About these data: all values are estimated by a machine-learned model of the named method and are neither calculated nor measured. Some random noise has been added.

For the segregation energy (energy change on moving the dopant from inside the semiconductor to its most stable interface site) for the Cu_i defect at the Cr/SiGe(001) interface (remark: an idealized interface), the ML-r2SCAN value is -1.8 eV.
[ML-r2SCAN] The interfacial segregation energy (energy at the preferred interface site, taking the semiconductor interior as zero) for the Zr_i defect at the SiGe(110) face beneath a layer of VIr3 (remark: an idealized interface) is -2.3 eV.
Density functional theory with ML-r2SCAN puts the dopant segregation energy (best interface site relative to the semiconductor interior, negative if the interface is preferred) for Zn occupying one Si site at the YTe/Si(111) interface (remark: an idealized interface) at -1.55 eV.
In the case of an extra Cr atom between lattice sites located at the Si(001)/Ti2AlN (MAX phase) boundary (remark: an idealized interface), the interfacial segregation energy (energy at the preferred interface site, taking the semiconductor interior as zero) from ML-r2SCAN is -2.28 eV.
